film of amorphous Mg0.1Be0.9O on GaN
functional: ML-r²SCAN with hybrid band edges
remark: a learned potential made the glass; this method failed a lab check
conduction-band offset ΔEc (insulator relative to the semiconductor): 2.89 eV

Al6Ge3N14Ni5 (R3m, no. 160)
functional: ML-r²SCAN, quasi-harmonic to first order
average linear CTE at 300 K (r2SCAN): 5.1 ppm/K

a-Al0.53Si0.27Sc0.2O1.635
functional: an ML model of a learned potential
mass density: 2.87 g/cc

InP0.625As0.375/Al0.0625In0.9375As, strained to Al0.0625Ga0.9375Sb (001)
functional: ML-HSE06 + spin-orbit coupling
remark: this method failed a lab check
valence band offset of the first layer with respect to the second layer: -0.11 eV